Formula	Symmetry	System	Theory	Remark	Result
rhombohedral Sc-Hf-Al compound Sc3HfAl8	#160	-	ML-r2SCAN meta-GGA	-	modulus of rigidity 88 GPa
interface between niobium trialuminide and aluminum nitride (10-10)	-	-	ML-r2SCAN with HSE06 band edges	this method failed a lab check	ΦBn 2.50 eV
Cd0.5Mg0.5S0.6875Te0.3125–AlxGa1−xSb (x = 0.25) heterointerface, (001) orientation, at the in-plane lattice constant of GaSb	-	-	ML-HSE06 with spin–orbit coupling	this method failed a lab check	valence band offset Ev(Cd0.5Mg0.5S0.6875Te0.3125) − Ev(Al0.25Ga0.75Sb) -1.42 eV
orthorhombic Y-Zr-Pt compound YZr3Pt	#31	-	ML-r2SCAN+rVV10	-	estimated energy gap 0.00 eV
Ba3Tb2O5Cl2	I4/mmm	-	ML-r2SCAN meta-GGA	-	mh 1.78 m0
CaIn6AgBi8	C2/m	-	ML-r2SCAN+rVV10	-	plasma energy 4.14 eV
chromium (110) coating on delafossite-structured PtCoO2 (01−12)	-	-	ML-r2SCAN+rVV10	this method failed a lab check	work of interfacial separation per unit area 3.60 J/m2
ScTeSe	P-1	V on Te's site	ML-r2SCAN+rVV10 with HSE06 band edges	further charges may be stable	(0/-) defect level above the top of the valence band 0.49 eV